Ru4Cu3SrO12 [C2/m] / ML-r2SCAN / G 85 GPa
junction between SiGe (84.375% Ge) and InAlAs (31.25% In) grown on GaAs(110) / ML-HSE06+SOC (remark: this method failed a lab check) / conduction band offset ΔEc (positive if lower in Si0.15625Ge0.84375) 0.08 eV